compound, space group, system, theory, result
KCd3SbBr2Cl3, #9, carriers: both, ML-HSE06 with spin-orbit coupling where it matters, mean electron mass 0.64 electron masses
Ga(010)–rhombohedral oxyfluoride-structured YOF(0001) interface, -, -, ML-r²SCAN+rVV10 with HSE06 band edges, electron barrier 3.15 eV